Neural-network predictions for real and hypothetical materials (not first-principles results):

ML-DFT-r2SCAN gives tetragonal Sn₅Ti₂ZrF₂₂ (space group P-4m2, tetragonal) an effective hole mass of 2.79 mₑ.

ML-r2SCAN+rVV10 predicts that tetragonal ZrCs₂Br₂Cl₄ (space group I4/mmm, tetragonal) has an effective hole mass of 2.01 mₑ.